Pd₃Co₃Al₄ [Im-3m]
functional: ML-r2SCAN
largest atomic magnetic moment: 1.45 μB

Gd₃SbO₃ [C2/m]
functional: ML-r2SCAN0
crystallographic density D_x: 8.03 g/cm^3

PbSeO₃ [P2₁/c]
functional: ML-r2SCAN
highest infrared intensity among the vibrational modes: 707 km/mol

BaHgSnTe₄ [I222]
functional: ML-r2SCAN+rVV10 shifted to the HSE06 gap
Abbe no.: 6.8

Ga2Se2O [Cc]
functional: ML-r2SCAN
hole-polaron mass m_pol: 1.28 m_0

CaMg₂N₂ (10-11) covered by Pd₇Se₄ (100)
functional: ML-r2SCAN+rVV10
shortest distance across the interface: 2.07 angstrom

InRh₃Ga₂ [F-43c]
functional: ML-r2SCAN
interband ε_2 at 3 eV: 11.4

Ca₂Mn₂Rh₃Ge₄ [Fmmm]
functional: ML-r2SCAN
interband ε_2 at 3 eV: 11.3